# Predictions of a model fitted to DFT for possibly hypothetical materials

ML-r²SCAN+U predicts that triclinic CaMnAl3In3F12 (P1, triclinic) (remark: without LO-TO splitting) has an ω_max(Γ) of 595 cm-1. ML-r²SCAN, quasi-harmonic to first order predicts that tetragonal Y4ScCo3GeC7 (P-4m2, tetragonal) has a r²SCAN orientation-averaged coefficient of linear thermal expansion at 300 K of 7.4 ppm/°C.